Neural-network predictions for known or invented materials (not simulated directly)

| Formula | Method | Remark | Formation energy [eV atom⁻¹] |
|---|---|---|---|
| glassy tin gallium zinc tantalum oxide (Sn0.83Ga0.08Zn0.06Ta0.03O1.915) | ML-r²SCAN+rVV10 | a learned potential made the glass | -1.8 |
| glassy aluminum potassium silicon strontium oxide (Al0.38K0.35Si0.16Sr0.11O1.175) | ML-r²SCAN+rVV10 | a learned potential made the glass | -2.9 |
| glassy Te-As-Ge-Se (26 at.% As, 21 at.% Ge and 16 at.% Se, balance Te) | ML-r²SCAN+rVV10 | a learned potential made the glass | 0.0 |
| amorphous Al59Bi41 oxide | ML-r²SCAN+rVV10 | a learned potential made the glass | -2.4 |